Q: What does ML-r2SCAN give for cubic Al$_{12}$GaLa$_4$ (Im-3m)?
A: The imaginary part of the interband dielectric function at 1.25 eV is 42.9.

Q: What does ML-r2SCAN give for LaZrZn2 (P4/mmm)?
A: The imaginary part of the interband dielectric function at 1.25 eV is 29.6.

Task: estimate the ML-r2SCAN result for tetragonal Y$_3$AuLa (I4mm).
Answer: imaginary part of the interband dielectric function at 1.25 eV 28.8

Q: What does ML-r2SCAN give for cubic W$_8$Co$_7$Al$_8$Nb$_3$Zr$_3$ (Fm-3m)?
A: The imaginary part of the interband dielectric function at 1.25 eV is 35.6.

Task: estimate the ML-r2SCAN result for CuRu2Sn3 (P4/mmm).
Answer: imaginary part of the interband dielectric function at 1.25 eV 25.4

Q: What does ML-r2SCAN give for Ti6Ga5Al (C2/m)?
A: The imaginary part of the interband dielectric function at 1.25 eV is 19.7.

Task: estimate the ML-r2SCAN result for Pt3In (I4/mmm).
Answer: imaginary part of the interband dielectric function at 1.25 eV 42.6

Task: estimate the ML-r2SCAN+rVV10 result for cubic GaInRh$_2$ (Fm-3m).
Answer: imaginary part of the interband dielectric function at 1.25 eV 17.2

Task: estimate the ML-r2SCAN result for orthorhombic Ag$_7$Cu$_{21}$Ga$_{10}$CrV$_{12}$ (Imm2).
Answer: imaginary part of the interband dielectric function at 1.25 eV 34.4

Task: estimate the ML-r2SCAN result for orthorhombic RhCoZnTa (Pmmm).
Answer: imaginary part of the interband dielectric function at 1.25 eV 26.4

Q: What does ML-r2SCAN give for ZrTiGe2 (P4/mmm)?
A: The imaginary part of the interband dielectric function at 1.25 eV is 27.5.

Task: estimate the ML-r2SCAN result for tetragonal Sn$_6$Co$_6$Ga$_{10}$Cd$_3$Ge$_4$ (P4/mbm).
Answer: imaginary part of the interband dielectric function at 1.25 eV 43.1

Task: estimate the ML-r2SCAN result for cubic Ni$_{17}$Se$_{15}$ (Pm-3m).
Answer: imaginary part of the interband dielectric function at 1.25 eV 21.3

Q: What does ML-r2SCAN give for monoclinic NbCoTePd$_6$W$_3$ (C2/m)?
A: The imaginary part of the interband dielectric function at 1.25 eV is 38.2.

Task: estimate the ML-r2SCAN result for monoclinic AgSi$_2$Al$_3$ (C2/m).
Answer: imaginary part of the interband dielectric function at 1.25 eV 49.1

Task: estimate the ML-r2SCAN result for MgPdCuSn2 (I-4m2).
Answer: imaginary part of the interband dielectric function at 1.25 eV 17.2

Task: estimate the ML-r2SCAN result for tetragonal SnCu$_4$Ca$_2$As$_3$ (P-4m2).
Answer: imaginary part of the interband dielectric function at 1.25 eV 12.0

Task: estimate the ML-r2SCAN result for cubic Rh$_3$IrCr$_{11}$Nb$_3$Hf$_3$ (F-43m).
Answer: imaginary part of the interband dielectric function at 1.25 eV 46.3

Task: estimate the ML-r2SCAN result for orthorhombic Ru$_2$SrB$_2$ (Fddd).
Answer: imaginary part of the interband dielectric function at 1.25 eV 18.7

Task: estimate the ML-r2SCAN result for tetragonal Ga$_2$Mn$_6$C (P4/mmm).
Answer: imaginary part of the interband dielectric function at 1.25 eV 22.5

Q: What does ML-r2SCAN give for orthorhombic MoTi$_8$Sb$_2$ (Cmc2$_1$)?
A: The imaginary part of the interband dielectric function at 1.25 eV is 34.8.

Task: estimate the ML-r2SCAN result for CaSc5Pt6 (Cmmm).
Answer: imaginary part of the interband dielectric function at 1.25 eV 12.1

Q: What does ML-r2SCAN+rVV10 give for tetragonal Cu$_5$Ni$_5$Te$_8$Au$_2$ (I4/mmm)?
A: The imaginary part of the interband dielectric function at 1.25 eV is 17.6.

Q: What does ML-r2SCAN give for hexagonal In$_6$Sr$_5$ (P-6m2)?
A: The imaginary part of the interband dielectric function at 1.25 eV is 27.8.